formula & space group & system & method & defect formation energy E$_{form}$ of a closely spaced antisite pair [eV] \\
\hline
LaCuAs & P$\bar{6}$2m, #189 & As–Cu antisite pair, charge: 0 & ML-r²SCAN & 1.95 \\
SrIr$_2$O$_6$ & P$\bar{3}$1m, #162 & Sr–Ir antisite pair, charge: 0 & ML-r²SCAN & 4.82 \\
La$_3$Ni$_2$Pt$_2$As$_4$ & Immm, #71 & Ni–Pt antisite pair, charge: 0 & ML-r²SCAN & 0.30 \\
Ca$_3$AlCoO$_6$ & C2/c, #15 & Ca–Al antisite pair, charge: 0 & ML-r²SCAN+U & 2.85 \\
Rb3CeHo2Te6 & C2/m & Ce and Ho on each other's sites, charge: 0 & ML-r²SCAN+rVV10 & 0.00 \\
Nb$_5$Si$_2$Sb & I4/mcm, #140 & Sb–Si antisite pair, charge: 0 & ML-r²SCAN & 1.64 \\
MgAl3GeN5 & Pm & Ge and Al on each other's sites, charge: 0 & ML-r²SCAN+rVV10 & 0.21 \\
PtGa & Pm-3m & Pt and Ga on each other's sites, charge: 0 & ML-r²SCAN & 1.23 \\